Estimated by a model fitted to DFT

4H-SiC, N atom at an interstitial site beside B in place of one C atom | ML-estimated HSE06 (remark: shallow levels aren't counted) | transition level above valence band (+2/+1): 0.99 eV
HfO2 (space group Pca21), K at an interstitial site in the first coordination shell of the Ta_Hf substitutional defect | ML-predicted HSE06 | reaction energy gain for Ta_Hf(-5) + K_i(+1) → Ta_Hf–K_i(-4): 1.82 eV